A fitted model's guesses for possibly hypothetical materials

crystal & space group & functional & remark & result \\
\hline
SrZn$_{2}$Pt$_{5}$ & P4/mmm & ML-PBEsol & - & energy of formation -0.45 eV per atom \\
Hf$_{2}$PdAs (010) surface & Cmcm & ML-r2SCAN & - & adsorption energy of OH by r2SCAN -1.52 eV \\
SrSnO3/LaAl0.75Sc0.25O3 on Sr0.5Pb0.5TiO3(001) & - & an ML model of a dielectric-dependent hybrid with spin–orbit coupling & this method failed a lab check & hole barrier from the first layer into the second -0.76 eV \\
Pd$_{4}$S$_{3}$ (01-18) surface & R-3m & ML-RPBE & - & adsorption energy of C by RPBE 3.26 eV \\